Estimates, from a fitted model

# ML-estimated specific electrical resistance [μΩ·cm]; ML-estimated highest optical phonon frequency [cm⁻¹]; ML-estimated polycrystalline Young's modulus [GPa]; ML-estimated hardness [GPa]
Si0.05Ge1.878As1.82Hf4.64Pb0.613 = 166, 291, 173, 6.8
Ag2CIn = 41.8, 508, 84, 2.73
Ta6AlTi2C7 = 66, 746, 394, 14.8
ytterbium disilicide = 42.9, 402, 127, 4.46
PrNi3Ge = 93, 281, 132, 5.8
TmRh3C = 59, 527, 204, 4.37
Na5Zn3N = 24.8, 409, 30.2, 1.69
LaRu4Pt12 = 53, 227, 232, 3.30
Gd2GaNi3Sn8 = 47.3, 240, 108, 3.40
Mn5N2 (C2/c) = 204, 601, 219, 9.1
Eu2La3Ni = 149, 133, 30.9, 0.84
MoAg2 = 23.9, 215, 148, 1.91
As12Ca5Ir19 = 146, 283, 171, 8.5
GdFe3Hf = 106, 291, 151, 6.0
Na2MgTl (P63/mmc) = 25.9, 203, 23.4, 0.89
PrNi4Bi12 (Im-3) = 115, 171, 61, 2.27